Surrogate-model predictions

{"formula": "tetragonal Ba₂Nb₅O₉ (001)/rhombohedral Ba₂NF (101̄4)", "xc": "ML-r2SCAN+rVV10", "remark": "this method failed a lab check: work of separation", "ideal work of separation [J m-2]": 2.4}
{"formula": "R-3m SmSI(0001) on I-42m Cu2ZnGeSe4(001)", "xc": "ML-r2SCAN+rVV10", "ideal work of separation [J m-2]": 0.3}
{"formula": "Fm-3m TiN(100) on Pm-3m HoHg(100)", "xc": "ML-r2SCAN+rVV10", "ideal work of separation [J m-2]": 2.1}
{"formula": "CuZn(110) on TaN-ended Ta2N(10−11) (ε-Fe2N structure)", "xc": "ML-r2SCAN+rVV10", "remark": "this method has passed no lab check, and failed one on pairs that react", "ideal work of separation [J m-2]": 2.5}
{"formula": "hexagonal MoP (101̄0)/hexagonal AlN (101̄0)", "xc": "ML-r2SCAN+rVV10", "remark": "this method failed a lab check: work of separation", "ideal work of separation [J m-2]": 1.9}
{"formula": "B-type pentoxide-type Ta₂O₅ (111)–Ni (111) interface", "xc": "ML-r2SCAN+rVV10", "remark": "this method failed a lab check: a work of adhesion's change between two substrates", "ideal work of separation [J m-2]": 1.2}
{"formula": "L12 TmIn₃ (110)/cubic KZnF₃ (110)", "xc": "ML-r2SCAN+rVV10", "remark": "this method failed a lab check: work of separation", "ideal work of separation [J m-2]": 1.3}
{"formula": "orthorhombic HfSi (210)/trigonal SrSb₂O₆ (101̄2)", "xc": "ML-r2SCAN+rVV10", "remark": "this method failed a lab check: work of separation", "ideal work of separation [J m-2]": 2.4}
{"formula": "NaCl-type ThSe (100)/orthorhombic WTe₂ (001)", "xc": "ML-r2SCAN+rVV10", "ideal work of separation [J m-2]": 0.8}
{"formula": "orthorhombic Ca₃SiO (110)/trigonal Pr₂O₃ (0001)", "xc": "ML-r2SCAN+rVV10", "ideal work of separation [J m-2]": 1}
{"formula": "Pm-3m LuMg(100) on C2/c SrAl4O7(110)", "xc": "ML-r2SCAN+rVV10", "remark": "this method failed a lab check: work of separation", "ideal work of separation [J m-2]": 2.5}
{"formula": "CsCl-type ErMg (111)/antifluorite Na₂O (111)", "xc": "ML-r2SCAN+rVV10", "remark": "this method failed a lab check: work of separation", "ideal work of separation [J m-2]": 1}
{"formula": "anti-ThCr2Si2-type Gd₂BiO₂ (001)/tetragonal CuAl₂ (101)", "xc": "ML-r2SCAN+rVV10", "ideal work of separation [J m-2]": 2}
{"formula": "P2/c InTaO4(110) on Ibam SiS2(010)", "xc": "ML-r2SCAN+rVV10", "ideal work of separation [J m-2]": 0.4}
{"formula": "cubic RuAl (111)/hexagonal MoS₂ (0001)", "xc": "ML-r2SCAN+rVV10", "remark": "this method failed a lab check: work of separation", "ideal work of separation [J m-2]": 1.7}
{"formula": "cubic SrZrO₃ (110)/tetragonal BaTiO₃ (100)", "xc": "ML-r2SCAN+rVV10", "ideal work of separation [J m-2]": 1.6}